# ML estimates (not simulated directly)

AuRhO2 (P63/mmc) by ML-r2SCAN meta-GGA → bulk modulus 194 GPa
Cs3La3Bi4P2S18 (C2/c) by ML-r2SCAN+rVV10 → isotopically pure average lattice thermal conductivity at 300 K (r2SCAN, BTE) 0.53 W m⁻¹ K⁻¹
CoSeO4·H2O (C2/c), (31-2) surface, from the bulk band edges by ML-HSE06 hybrid DFT → ionization potential (IP) 8.18 eV
La2ZrTe5 (Pnma) by ML-HSE06 hybrid DFT → predicted bandgap 0.80 eV
Ac3CrTe4 (#221) by ML-r2SCAN+rVV10 → predicted bandgap 0.00 eV
NiMgBe2 (Fm-3m), (110) surface by an ML model of the study of adsorption in HSE06+D4 (starting from r2SCAN+rVV10's structures) → adsorption energy ΔE_O calculated with HSE06+D4 -2.16 eV
ordered Cd0.2Zn0.8Te0.8Se0.2 (#44) by ML-r2SCAN meta-GGA → G-modulus 23.3 GPa
La0.8P0.2O1.7/4H-SiC by ML-r2SCAN with hybrid band edges (remark: a learned potential made the glass; this method failed a lab check) → electron tunneling barrier 1.13 eV
marcasite-type NiSb2(110)/monoclinic As2Te3(001) by ML-r2SCAN+rVV10 with HSE06 band edges (remark: this method failed a lab check) → φBn 0.30 eV
LuMoO4Br (#12) by ML-r2SCAN meta-GGA → electron band mass 1.56 mₑ
TlSc2F7 (#65) by ML-r2SCAN and HSE06 → optical dielectric constant 2.58
Li impurity in Cu at T = 500 K by ML-r2SCAN meta-GGA → free energy of grain boundary segregation -0.25 eV
BiScCrO7 (#147) by ML-HSE06 hybrid DFT → optical dielectric constant 4.02
CaIrP (#187), neutral Ir-site vacancy, Ir-rich by ML-r2SCAN meta-GGA → defect formation energy 0.67 eV
Y2CoSn6(010) surface (#65) by ML-RPBE → ΔE_ads(CH3) at the RPBE level 0.60 eV
AlSb0.375As0.625–MgSe0.0625S0.9375 heterointerface, strained to GaAs (001) by ML-HSE06 + SOC (remark: this method failed a lab check) → valence band offset Ev(AlAs0.625Sb0.375) − Ev(MgS0.9375Se0.0625) 2.54 eV
single-layer MoS2/TaN(100) interface by ML-r2SCAN+rVV10 → unrelaxed work of adhesion 1.63 J/m2
NaLiBi2S2Se2 (R-3m), (01-15) surface by ML-r2SCAN+rVV10 → surface energy per unit area 0.47 J/m2
LaTeF (#62) by ML-HSE06 hybrid DFT → predicted bandgap 2.06 eV
CaV4O9 (P21212) by ML-PBEsol+U → optical dielectric constant 4.92
K3CoSn4 (#59), neutral Co-site vacancy, Co-rich by ML-r2SCAN meta-GGA → defect formation energy 0.32 eV
Zr2Si–diamond(110) interface by ML-r2SCAN meta-GGA → interface energy per unit area 3.61 J/m2
Cu3Au(111) on MgAl2O4(001) (spinel structure) by ML-r2SCAN+rVV10 with HSE06 band edges → φBn 3.50 eV
Hf6Ti8Pt5N2Cl (#12) by ML-DFT (PBEsol) → formation energy from the elements -1.05 eV/atom
KSb0.5Nb0.5O3–Na0.5K0.5SbO3 heterointerface, strained to SrTiO3 (001) by an ML model of a dielectric-dependent hybrid + SOC (remark: this method failed a lab check) → conduction band offset Ec(K0.5Na0.5SbO3) − Ec(KNb0.5Sb0.5O3) -2.63 eV
Zr10Ga3Sn3(0001) surface (#189) by ML-RPBE → ΔE_ads(CO) at the RPBE level -2.94 eV
ZrMo2O8 (#15) by ML-HSE06 hybrid DFT (remark: without LO-TO splitting) → highest Γ-point phonon frequency 1005 cm-1
C11H12AgBrAl2 (P-1) by ML-r2SCAN+rVV10 → electron band mass 2.8 mₑ
CsInAs2SeS4 (#1) by ML-HSE06 hybrid DFT → predicted bandgap 2.65 eV
Cs3Bi2Cu3S6(100) surface (#12), from the bulk band edges by ML-HSE06 hybrid DFT → ionization potential (IP) 3.42 eV
amorphous Si38.6Ca3.4O13.4N44.7 by ML-r2SCAN+rVV10 (remark: a learned potential made the glass) → per-atom formation energy -1.49 eV/atom
CsU3O9 (P6/mmm) by ML-r2SCAN meta-GGA → G-modulus 52 GPa